orthorhombic Ge₃Ni₂Cu [#65] by ML-r2SCAN meta-GGA -> ρλ product along the best axis 9.0 ×10⁻¹⁶ Ω m²
Ce3Co6Ni13B3 [I4/mmm] by ML-r2SCAN meta-GGA -> ρλ product along the best axis 20.2 ×10⁻¹⁶ Ω m²
Ti20Ni3PtRh16 [P4/mmm] by ML-r2SCAN meta-GGA -> ρλ product along the best axis 7.7 ×10⁻¹⁶ Ω m²
monoclinic Y₆Ge₂Bi₃ [#8] by ML-r2SCAN+rVV10 -> ρλ product along the best axis 44.4 ×10⁻¹⁶ Ω m²
HfHg3 [Pmm2] by ML-r2SCAN meta-GGA -> ρλ product along the best axis 12.8 ×10⁻¹⁶ Ω m²
tetragonal Nb₂Au₃Zn₄Mg [#115] by ML-r2SCAN meta-GGA -> ρλ product along the best axis 12.1 ×10⁻¹⁶ Ω m²
SrLa4In7Sn2Ir [Pmmm] by ML-r2SCAN meta-GGA -> ρλ product along the best axis 20.3 ×10⁻¹⁶ Ω m²
tetragonal MnAu₂Pt [#123] by ML-r2SCAN meta-GGA -> ρλ product along the best axis 16.5 ×10⁻¹⁶ Ω m²
Ba4GaSe [P21/m] by ML-r2SCAN meta-GGA -> ρλ product along the best axis 66.2 ×10⁻¹⁶ Ω m²
BaNi4In2 [R-3m] by ML-r2SCAN meta-GGA -> ρλ product along the best axis 11.8 ×10⁻¹⁶ Ω m²
monoclinic Sr₂GaSi₆ [#12] by ML-r2SCAN meta-GGA -> ρλ product along the best axis 28.2 ×10⁻¹⁶ Ω m²
tetragonal Ca₃Si₄Ag₈Ge₆ [#87] by ML-r2SCAN meta-GGA -> ρλ product along the best axis 19.6 ×10⁻¹⁶ Ω m²